According to an ML model of an optimally tuned hybrid with spin-orbit coupling, Na3InB2Pb3Se9 (P213) has a predicted band gap of 2.52 eV.
At the ML-HSE06 level, CeGd4N5 (C2/m) shows a predicted band gap of 0.00 eV.
According to ML-HSE06, Na3Cs3CaBr8 (R-3m) has a predicted band gap of 5.47 eV.
At the ML-HSE06 level, Li2Th(AsO4)2 (P21/c) shows a predicted band gap of 6.30 eV.
At the ML-HSE06 level, C6H12CoN8O4 (P-1) shows a predicted band gap of 3.97 eV.
At the ML-HSE06 level, Sn2Ge3Pb10S20 (P21/m) shows a predicted band gap of 1.86 eV.
At the ML-HSE06 level, ordered Ba0.6Ca0.4O (P3) shows a predicted band gap of 3.61 eV.
At the ML-HSE06 level, Na2PuCo3I7Br5 (C2/m) shows a predicted band gap of 1.81 eV.